Estimates from a network trained on simulations (not first-principles results):

[ML-DFT-r2SCAN] amorphous Y40As32Mg28 oxide (remark: a learned potential made the glass): E_form = -2.95 eV/atom